# Values estimated by a neural network for real and hypothetical materials

Formula  Symmetry  Method  Total infrared intensity [km/mol]
PbCdI4  C2/m  ML-r²SCAN+rVV10 and r²SCAN  610
Ba2Ni7F18  P-1  ML-r²SCAN  5601
Rb3AcNb2O8  P-3m1  ML-r²SCAN  8804
Mg9CoMo4O22  P21/c  ML-r²SCAN+U and HSE06  29728
Mg6CaZr(BO3)6  R-3  ML-r²SCAN  26826
rocksaline MgMoN2  -  ML-r²SCAN  2237
Sr3Al2MoO9  P-3m1  ML-r²SCAN and HSE06  17741
CH4LiN3  P21/c  ML-r²SCAN+rVV10 and r²SCAN  5537
Li2Sn3W2O10  P1  ML-r²SCAN  16893
NaCl  Pm-3m  ML-r²SCAN+rVV10 and r²SCAN  312
YOF  R-3m  ML-r²SCAN  1658
Cs2TcCl6  Fm-3m  ML-r²SCAN+rVV10 and HSE06  963
MgAs2  C2/c  ML-r²SCAN  487
YZr2F11  Ibam  ML-r²SCAN  6336
Li6MoN4  P42/nmc  ML-r²SCAN  8569
RbY3Hf2O9  P21  ML-r²SCAN+rVV10 and r²SCAN  12551